ML estimates for materials that may not exist:

ZnCoSnF<sub>6</sub> (zinc cobalt tin fluoride) (C2) | ML-r2SCAN+U | hole mass 2.82 m_e
ordered K<sub>0.5</sub>Rb<sub>0.5</sub>NaS (P4mm) | ML-r2SCAN+rVV10 | hole mass 2.26 m_e
KP<sub>2</sub>HS<sub>6</sub> (P2<sub>1</sub>) | ML-r2SCAN+rVV10 | hole mass 3.4 m_e
Ca<sub>3</sub>Pb<sub>4</sub>Se<sub>7</sub> (calcium lead selenide) (R-3m) | ML-r2SCAN+rVV10 | hole mass 0.36 m_e
Na<sub>6</sub>CaThRu<sub>2</sub>O<sub>10</sub> (P2/m) | ML-r2SCAN meta-GGA | hole mass 9.0 m_e
TiMoCo<sub>2</sub>Ge<sub>2</sub> (titanium molybdenum cobalt germanide) (P-42c) | ML-r2SCAN+rVV10 | hole mass 1.33 m_e
WSe3O12 (P-1) | ML-r2SCAN meta-GGA | hole mass 11.6 m_e
(O<sub>2</sub>)SnF<sub>5</sub> (C2) | ML-r2SCAN+rVV10 | hole mass 15.2 m_e
Zn<sub>2</sub>FeTe<sub>3</sub> (zinc iron telluride) (P3m1) | ML-r2SCAN+rVV10 | hole mass 1.47 m_e
Y<sub>4</sub>GaScS<sub>9</sub> (yttrium gallium scandium sulfide) (Aea2) | ML-r2SCAN meta-GGA | hole mass 1.19 m_e
Rb<sub>3</sub>Y<sub>2</sub>BW<sub>6</sub>O<sub>24</sub> (P2<sub>1</sub>2<sub>1</sub>2) | ML-r2SCAN+rVV10, averaged at 300 K | mean hole mass 9.8 mₑ
Cs2AlYO4 (P-3m1) | ML-r2SCAN meta-GGA | hole mass 3.3 m_e
PdMoCl6 (C2/m) | ML-r2SCAN+rVV10 | hole mass 1.94 m_e
SrSnAs2S6 (C2/c) | ML-r2SCAN+rVV10 | hole mass 1.30 m_e
Rb<sub>6</sub>BrCl<sub>5</sub> (C2/m) | ML-r2SCAN+rVV10 | hole mass 5.7 m_e
Na<sub>2</sub>MgMo<sub>4</sub>S<sub>14</sub>O<sub>2</sub> (P2<sub>1</sub>) | ML-r2SCAN+rVV10 | hole mass 5.1 m_e
Sr<sub>2</sub>Zn<sub>2</sub>P<sub>3</sub> (strontium zinc phosphide) (C2/m) | ML-r2SCAN meta-GGA | hole mass 0.45 m_e
Ag<sub>2</sub>CdSiSe<sub>4</sub> (I-42m) | ML-r2SCAN+rVV10 | hole mass 0.87 m_e
CoAl<sub>2</sub>Br<sub>8</sub> (cobalt aluminum bromide) (R3m) | ML-r2SCAN+U | hole mass 5.3 m_e
Cd<sub>2</sub>BaF<sub>6</sub> (cadmium barium fluoride) (C2/m) | ML-r2SCAN meta-GGA | hole mass 4.8 m_e
BaTi<sub>2</sub>TeO<sub>8</sub> (C2/m) | ML-r2SCAN meta-GGA | hole mass 2.74 m_e
ZrGeO3 (Pbcn) | ML-r2SCAN meta-GGA | hole mass 1.30 m_e
Na2CaZrSi2O7F2 (P21/c) | ML-r2SCAN meta-GGA | hole mass 5.7 m_e
C<sub>7</sub>H<sub>4</sub>N<sub>2</sub>O<sub>2</sub>Se (P2<sub>1</sub>) | ML-r2SCAN+rVV10 | hole mass 4.5 m_e
AgNb<sub>2</sub>O<sub>6</sub> (silver niobium oxide) (P2<sub>1</sub>/c) | ML-r2SCAN meta-GGA | hole mass 5.1 m_e
SrSn2Br6 (Im-3m) | an ML model of a calculation of effective masses (r2SCAN on HSE06's structure, without spin-orbit coupling) | mean hole mass 0.71 mₑ
CsKAgP (cesium potassium silver phosphide) (P2<sub>1</sub>/m) | ML-r2SCAN+rVV10 | hole mass 2.82 m_e
Ba<sub>2</sub>InCuMo<sub>2</sub>O<sub>10</sub> (I4/mmm) | ML-r2SCAN+U | hole mass 3.6 m_e
CsTl2Co2F7 (C2) | ML-r2SCAN+U | hole mass 24.0 m_e
Bi3GaO6 (P21/c) | ML-r2SCAN meta-GGA | hole mass 1.83 m_e
LiAgMgZn<sub>3</sub>Al<sub>2</sub>O<sub>8</sub> (P1) | ML-r2SCAN meta-GGA | hole mass 5.3 m_e
RbBaN (rubidium barium nitride) (P6<sub>3</sub>/mmc) | ML-r2SCAN+rVV10 | hole mass 1.12 m_e